Q: What does ML-r²SCAN give for Co₂₁Bi₂B₆ in Fm-3m (remark: probably metallic, and in good metals electrons carry most of the heat)?
A: The minimum lattice thermal conductivity is 1.34 W/(m K).

Q: What does ML-r²SCAN+rVV10 give for Sr₃GeSe₄ in I4/mmm?
A: The minimum lattice thermal conductivity is 0.563 W/(m K).

Task: estimate the ML-r²SCAN result for La₃AgGeS₇ in P6₃.
Answer: minimum lattice thermal conductivity 0.677 W/(m K)

Task: estimate the ML-r²SCAN+U result for AgMgNi₂F₈ in Amm2.
Answer: minimum lattice thermal conductivity 1.15 W/(m K)